Machine-learning estimates, not calculations

1. polar orthorhombic HfO2, N_O-N_O pair: estimated HSE06 (remark: shallow levels aren't counted) transition level below conduction band (+4/+3) 4.55 eV
2. beta-Si3N4, nearest-neighbor pair of Ti in place of one Si atom and substitutional Li on the Si sublattice: ML-HSE06 (remark: shallow levels aren't counted) depth of the -2/-3 level below the CBM 3.37 eV